ML-r²SCAN+rVV10 predicts that the interface between Zn(0001) and TaB(111) (remark: this method failed a lab check) has an interface separation energy of 2.6 J/m².
ML-r2SCAN meta-GGA gives Te₂S₃(101̄0) surface (P3₂21, No. 154) (from the bulk band edges) an IP of 5.3 eV.
ML-r2SCAN meta-GGA predicts that PdGa on GaP(110) has an interface energy E_int of 1.1 J/m².
ML-HSE06 + SOC gives the junction between ZnₓCd₁₋ₓSe (x = 0.375) and Zn₀.₆₂₅Cd₀.₃₇₅S₀.₅Te₀.₅, (110) orientation, at the in-plane lattice constant of InP (remark: this method failed a lab check) a valence band lineup (first layer measured from the second layer) of -0.4 eV.
ML-r²SCAN+rVV10 with HSE06 band edges predicts that the interface between Cu(001) and Na₂O(111) has a φBn of 2.5 eV.
ML-r2SCAN meta-GGA predicts that VW₇ (Im3̄m, No. 229) has a shear elastic modulus of 145 GPa.
ML-r²SCAN+rVV10 gives amorphous Nb61Zr31Ba8 oxide (remark: a learned potential made the glass) a formation energy E_f of -3.1 eV/atom.
ML-RPBE predicts that ZnPt₆Ba₂P(112̄3) surface (R3̄m, No. 166) has a DFT-RPBE adsorption energy E_ads of C of 2.3 eV.
ML-r2SCAN meta-GGA gives Zr₃Sr₂O₈ (C2/m, No. 12) (remark: without LO-TO splitting) a highest optical phonon frequency at Γ of 651 cm^-1.
ML-r2SCAN meta-GGA predicts that GaGd₂SbO₇ (Imma, No. 74) has a CBM effective mass of 0.4 m_e.
ML-r²SCAN+rVV10 predicts that (C6H8N4)I2 (C2/m) has a hole effective mass of 3.2 m_e.
an ML model of the study of adsorption in HSE06+D4 (starting from r²SCAN's structures) predicts that Ir₄Fe₂Al₅Ti(0 1 1) surface (Immm, No. 71) has a Cl adsorption energy (HSE06+D4) of -2.0 eV.
ML-r²SCAN+rVV10 with HSE06 band edges predicts that the F_Te defect in Al₂Cu₂Te₃Se (C2, No. 5) (in the growth environment that most promotes this defect) (remark: further charges may be stable) has a ΔHf (EF = E_VBM + Eg/2) of 2.7 eV.
ML-r²SCAN+rVV10 predicts that Gd4InTe2Se (P2/m) has an unscreened plasma frequency of 2.8 eV.
ML-r²SCAN+rVV10 predicts that PtNiS₂F₂ (P3̄m1, No. 164) has a K0 of 58 GPa.
ML-r²SCAN+rVV10 with HSE06 band edges gives the Si_As defect in SrBa₂As₄ (Fdd2, No. 43) (remark: further charges may be stable) a charge-state transition level (0/-) referenced to the VBM of 0.8 eV.